These calculated values have been blurred a little, so none is exact

Crystal  Symmetry  Case  Method  Remark  Result
WS2  -  P(i) with charge -1, bulk 2H  approximate r2SCAN  -  long-range migration barrier (within the (0 0 1) plane) 2.3 eV
Al2O3  C2/m  Sb atom at an interstitial site with charge +5, θ-phase  approximate r2SCAN  -  kinetic barrier to long-range diffusion (along [0 1 0]) 2.84 eV
β-Si3N4  -  complex of Hf on the Si site and a Hf atom occupying a Si site  approximate HSE06  -  0/-1 thermodynamic level (from VBM) 3.82 eV
monoclinic HfO2  -  single Zr atom replacing Hf immediately neighbouring the C_O substitutional defect  approximate HSE06  C_O–Zr_Hf(+6) has rearranged away from the named sites; C_O–Zr_Hf(+6) may not be converged  transition level below conduction band (+6/+4) 3.53 eV